A fitted model's guesses (not first-principles results):

Calculations on AlₓGa₁₋ₓP (x = 0.3125)/Al₀.₈₁₂₅Ga₀.₁₈₇₅As₀.₃₇₅P₀.₆₂₅, pseudomorphic on GaP(001) with ML-HSE06 + SOC (remark: this method failed a lab check) yield a valence band step from the second layer to the first layer of -0.02 eV.
Calculations on the (010) surface of Zr2Ru13 (space group P-1) with ML-r²SCAN yield a surface energy σ of 2.52 J/m^2.